These calculated values have been blurred a little, so none is exact.

If you need the conduction band offset (In0.5Ga0.5P less GaAs) for the junction between the In<sub>0.5</sub>Ga<sub>0.5</sub>P layer and the underlying (001)-oriented GaAs, approximate HSE gives 0.2 eV.
Using approximate r2SCAN+rVV10, we find that the work of separation for a C15 YRh<sub>2</sub>(110)/η′-Cu<sub>6</sub>Sn<sub>5</sub>(001) junction is 2.70 J/m².
With the approximate r2SCAN (Ansatz, on a learned potential's structure, mesh ang: 32) functional, the segregation energy per defect for a Σ5(210) grain boundary in copper with carbon occupying interstice 2 and sulfur replacing the host atom at the spacious site works out to about -0.1 eV.
The hole barrier from the lower sheet into the upper for the Bi<sub>2</sub>Te<sub>2</sub>S/MoSi<sub>2</sub>N<sub>4</sub> vdW heterojunction (remark: this method failed a lab check: barrier for holes), according to approximate r2SCAN+rVV10 with HSE06 band edges, is about -0.42 eV.
Result for Mo migration by the vacancy mechanism in Nb (Im-3m, bcc, on Nb's site, paired with a vacancy of Nb), approximate r²SCAN level, vacancy formation energy: about 2.61 eV.
Method: approximate HSE; property: segregation energy (from the interior of Ge); structure: tin occupying Ge or Si lattice sites at the interface of germanium on (111)-oriented silicon (1.95×10¹⁴ per cm²); value: -0.1 eV.
For the interface of Ge on Si0.25Ge0.75(001) (remark: the alloy is an ordered stand-in), we find the approximate r²SCAN valence band offset (Ge less Si0.25Ge0.75) to be 0.2 eV.
Going by approximate r2SCAN+rVV10 with HSE06 band edges, the conduction offset (film less substrate) for rhombohedral BaNiF<sub>6</sub>(11-20)/orthorhombic BaAu<sub>2</sub>P<sub>4</sub>(001) should be about 0.07 eV.
Note that the approximate HSE06 + SOC hole barrier from the first layer into the second for GaSb/Al0.5Ga0.5Sb on InAs(001) is 0.29 eV.
Approximate r²SCAN predicts the migration barrier (along [1 0 1]) for Mn<sub>i</sub> migration in monoclinic ZrO<sub>2</sub> (q=+3, unpaired electrons: 4) to be 3.15 eV.
Turning to a nitrogen-site vacancy neighboring silicon at the aluminum position (V<sub>N</sub>–Si<sub>Al</sub>) in 2H-AlN (remark: Si_Al–v_N(+4) may not be converged), the approximate HSE transition level below conduction band (+4/+2) amounts to about 4.7 eV.
Here the transition level below conduction band (0/-1) for tantalum at the hafnium position neighboring sulfur at the oxygen position (Ta<sub>Hf</sub>–S<sub>O</sub>) in monoclinic HfO<sub>2</sub> (P2<sub>1</sub>/c) (remark: a level of S_O–Ta_Hf may be missing) is given by approximate HSE as about 0.48 eV.
Evaluating the conduction offset (film less substrate) for F-43m BN(100) on I4mm Pb2ZrTiO6(110) [perovskite (100)] with approximate r2SCAN+rVV10 with HSE06 band edges gives 3.26 eV.
